AuHf7O16 (gold hafnium oxide) (space group No. 1), scandium substituting for oxygen (ScO), in the growth limit that most favours this defect | ML-r²SCAN with HSE06 band edges (remark: further charges may be stable) | formation energy with Fermi level in mid gap: 5.7 eV
SrY3In11O22 (space group P-1), F on O's site, in the growth that favours it most | ML-r²SCAN with HSE06 band edges (remark: further charges may be stable) | formation energy with Fermi level in mid gap: -1.0 eV
zinc diarsenide (ZnAs2) (space group No. 96), sulfur substituting for arsenic (SAs), in the growth limit that most favours this defect | ML-r²SCAN with HSE06 band edges (remark: further charges may be stable) | formation energy with Fermi level in mid gap: 1.6 eV
MgZnSe2 (magnesium zinc selenide) (space group No. 8), hydrogen at an interstitial site (H_i), in the growth limit that most favours this defect | ML-r²SCAN+rVV10 with HSE06 band edges (remark: further charges may be stable) | formation energy with Fermi level in mid gap: 2.0 eV
Ag3AsS4 (space group Pmn21), N on As's site | an ML model of the study of a defect (r²SCAN, against HSE06's band edges) (remark: further charges may be stable) | defect's formation energy in mid-gap, under the growth that favours it: 2.8 eV
C2H4O2SeS (space group Pc), C vacancy, in the growth that favours it most | ML-r²SCAN with HSE06 band edges (remark: further charges may be stable) | formation energy with Fermi level in mid gap: 0.9 eV
BaY2O4 (space group Pnma), Pr on Ba's site, in the growth that favours it most | ML-r²SCAN with HSE06 band edges (remark: further charges may be stable) | formation energy with Fermi level in mid gap: -1.4 eV
In2Ti2O7 (space group C2/m), Er on In's site, in the growth that favours it most | ML-r²SCAN with HSE06 band edges (remark: further charges may be stable) | formation energy with Fermi level in mid gap: 0.2 eV